ML-r2SCAN+rVV10 gives CaLu2ZrS6 in Fdd2 a compression modulus of 59 GPa.
ML-r2SCAN+rVV10 predicts that cubic GeTe(110) deposited on tetragonal PbTiO3(100) (remark: this method failed a lab check) has a separation work of 0.49 J/m2.
ML-r²SCAN gives a film of WCu on a-HfO2 (remark: a learned potential made the glass) an unrelaxed interfacial separation energy per unit area of 1.74 J/m2.
ML-r2SCAN+rVV10 predicts that the Nb2Te6I homobilayer (remark: this method failed a lab check) has an interfacial work of separation of 0.309 J/m2.
ML-r²SCAN predicts that intermetallic Sc2PdAl in P4/mmm has a ħω_p of 4.25 eV.
ML-r2SCAN+rVV10 predicts that P6/mmm TiB2(0001) on P4/nmm BaHI(001) (remark: this method failed a lab check) has a separation work of 0.87 J/m2.
ML-r²SCAN gives the calcium palladium selenide CaPd3Se4 in Pm-3n a formation energy per atom of -0.80 eV per atom.
ML-r2SCAN+rVV10 predicts that glassy 72.6PbO·27.4B2O3 (remark: a learned potential made the glass) has a volumetric mass density of 6.70 g/cc.
ML-HSE06+SOC predicts that the InGaAs (In fraction 0.9375)/InP interface, coherently strained to (110)-oriented InP (remark: this method failed a lab check) has a valence band offset of In0.9375Ga0.0625As with respect to InP of 0.62 eV.
an ML model of a learned potential predicts that glassy 88.9SiO2·11.1Al2O3 has a volumetric mass density of 2.25 g/cc.
ML-r2SCAN+rVV10 gives Rh2InGa in P31m a formation energy per atom of -0.51 eV per atom.
ML-HSE predicts that I2SnCl8 in C2/m has a predicted band gap Eg of 2.76 eV.
ML-r2SCAN, quasi-harmonic to first order predicts that MgNi3Sb2 in I41/amd has an αV/3 at 300 K (r2SCAN) of 15.0 ×10⁻⁶ K⁻¹.
ML-HSE gives the potassium gallium chloride KGaCl4 in Pnna a predicted band gap Eg of 6.00 eV.
ML-r2SCAN+rVV10 predicts that monolayer BiOI on IrO2(110) has an unrelaxed separation energy per unit area of 0.72 J/m2.
ML-GGA-PBEsol gives Hf3Sn2Ni3 in P-6m2 a compression modulus of 152 GPa.
ML-r2SCAN+rVV10 with HSE06 band edges predicts that monolayer PtTe2 on PdBi2 (remark: this method failed a lab check) has a ΦBn of 0.54 eV.
ML-r²SCAN gives a neutral Be monovacancy (V_Be) in intermetallic PdBe in Pm-3m (Be-rich) a formation energy of 0.78 eV.
ML-r2SCAN+rVV10 with HSE06 band edges gives fcc Ag(110) on top of orthorhombic CaZrO3(001), lattice match 2 (remark: this method failed a lab check) a ΦBn of 2.12 eV.
ML-r²SCAN gives YZn8Ni7Pt30N7 in P4/mmm a shear modulus of 75 GPa.
ML-r2SCAN with HSE06's shift predicts that glassy Hf0.52Sc0.44Al0.04O0.704N0.704 (remark: a learned potential made the glass; this method failed a lab check) has a predicted Tauc bandgap Eg of 3.27 eV.
ML-r2SCAN+rVV10 predicts that ScAs3Se6 in P-1 has a CBM effective mass of 0.56 mₑ.
ML-r²SCAN predicts that NaCaBr3Cl2 in Pnma has a static dielectric constant κ of 12.5.
ML-r²SCAN gives intermetallic BaAg6Sc2 in P4/mmm a compression modulus of 62 GPa.